{"formula": "W5Si3(110)/YBO3(100) interface", "xc": "ML-r2SCAN+rVV10 with HSE06 band edges", "remark": "this method failed a lab check", "φBn [eV]": 2.97}
{"formula": "KBiTi2O6", "sg": "Amm2", "case": "(010) surface, from the bulk band edges", "xc": "ML-HSE06 hybrid DFT", "ionisation energy [eV]": 6.88}
{"formula": "monoclinic Nb2Sr5O10", "sg": "C2", "xc": "ML-r2SCAN meta-GGA", "r2SCAN electronic dielectric constant": 3.71}
{"formula": "orthorhombic AlSc24Zr7Sr16", "sg": "Pmc21", "xc": "ML-r2SCAN meta-GGA", "free-carrier plasma frequency [eV]": 1.10}
{"formula": "CuPd(110) in contact with BeAl2O4(100)", "xc": "ML-r2SCAN+rVV10 with HSE06 band edges", "φBn [eV]": 5.52}
{"formula": "rhombohedral LuYbF6", "sg": "R-3", "xc": "ML-r2SCAN+U", "estimated VBM–CBM gap [eV]": 2.47}
{"formula": "As29Te22Se49 glass", "xc": "ML-r2SCAN with HSE06's shift", "remark": "a learned potential made the glass; this method failed a lab check", "estimated Tauc gap energy ET [eV]": 1.12}
{"formula": "VPd2/ZnSe(110) contact", "xc": "ML-r2SCAN with HSE06 band edges", "remark": "this method failed a lab check", "φBn [eV]": 0.90}